1. As3 Ca1 Ga2 Hf1 P1 (P-1), at 300 K: ML-r²SCAN lattice thermal diffusivity (D_lat) 1.79 mm²/s
2. C3 Ca3 Se1 (P1), at 300 K: ML-r²SCAN lattice thermal diffusivity (D_lat) 1.65 mm²/s